Estimates, from a fitted model

# ML-estimated band gap E_g [eV]; ML-estimated thermal conductivity [W/(m K)]; ML-estimated static dielectric constant ε(0); ML-estimated volume per atom [Å³]; ML-estimated modulus of elasticity [GPa]
Mg0.5Mn0.5GeN2 = 2.8 12 10.0 11.94 204
Cs<sub>3</sub>Sb<sub>1.72</sub>Bi<sub>0.28</sub>Cl<sub>9</sub> = 2.9 0.34 11.7 33.2 18.6
Na<sub>4</sub>MnSi<sub>2</sub>Se<sub>6</sub> = 2.4 1.0 9.3 24.8 36.8
GeRb<sub>4</sub>Te<sub>4</sub> = 1.7 0.59 7.6 42.1 16.3
Ta<sub>0.57</sub>Hf<sub>0.5</sub>N<sub>0.5</sub>O<sub>1.43</sub> = 1.8 4.5 22.5 11.28 295
Cd<sub>0.9</sub>Mg<sub>0.1</sub>Se = 2.0 3.1 9.4 27.7 41.3
Tl<sub>0.8</sub>In<sub>0.56</sub>Sn<sub>0.44</sub>Se<sub>2</sub> = 1.4 0.45 26.5 28.5 33.7
HfSe1.9Te0.1 [P63/mmc] = 0.9 3.6 32.7 25.2 57